Surrogate-model predictions

* monoclinic ZrO2, Zn_int^+2: ML-r2SCAN migration barrier 2.22 eV
* litharge-type SnO, Zr interstitial [+2]: ML-estimated HSE06 energy barrier for diffusion (excluding formation) 1.25 eV
* SiC (F-43m), interstitial Sr diffusion, 3C, charge +2: ML-estimated r2SCAN diffusion barrier 2.3 eV
* rhombohedral LiTaO3, diffusing Co interstitials [+1]: ML-predicted r2SCAN long-range migration barrier 1.24 eV
* wurtzite ZnO, interstitial Ti with charge +4: ML-predicted r2SCAN migration barrier 1.44 eV
* HfO2 (Pca21), Co interstitial in the -1 charge state, polar orthorhombic: estimated HSE06 rate-limiting migration barrier 1.17 eV
* rock-salt MgO, Pt_i(+2): surrogate r2SCAN long-range migration barrier 1.26 eV
* CdTe, +4 state of O(Te) diffusing via V(Te), zinc-blende: surrogate HSE06 energy barrier for diffusion (excluding formation) 1.17 eV
* GeO2 (P3121), interstitial As diffusion, α-quartz, charge +1: estimated r2SCAN energy barrier for diffusion (excluding formation) 1.09 eV